Machine-learning estimates, not calculations

1. Pm-3m YAg(100) on P3121 Te(10-10): ML-estimated r2SCAN+rVV10 (remark: this method failed a lab check: work of separation) work of separation 3.21 J/m²
2. YN(100) on top of RuSb2(101): ML-estimated r2SCAN+rVV10 work of separation 1.27 J/m²